Approximate values from a learned model (not first-principles results):

ML-HSE run on monoclinic CaHCl₃ in P2₁/c, #14 finished: predicted band-gap energy = 7.0 eV
ML-HSE run on Li7C3Cl3 in P-62m finished: predicted band-gap energy = 2.4 eV
ML-GW (G0W0 from HSE06) run on Ag2CdSnS4 in I-42m finished: predicted band-gap energy = 1.6 eV
ML-HSE06+D3 run on monoclinic Al₂VMoO₁₀ in Pm, #6 finished: predicted band-gap energy = 2.5 eV
ML-HSE run on monoclinic NaAgZn₂Cl₆ in C2/c, #15 finished: predicted band-gap energy = 4.3 eV
ML-HSE run on orthorhombic MnSnS₄ in Pbam, #55 finished: predicted band-gap energy = 1.0 eV
ML-HSE run on trigonal Rb₂HfAs₂S₆ in P-3, #147 finished: predicted band-gap energy = 2.6 eV
ML-HSE run on cubic B₂V₂O₇ in Fd-3m, #227 finished: predicted band-gap energy = 2.1 eV